ML estimates (not first-principles results).

According to ML-r2SCAN meta-GGA, cubic Ir$_4$Co$_6$In$_4$Mn$_2$Ba$_3$ (space group I-43m) has a shear modulus G of 35 GPa.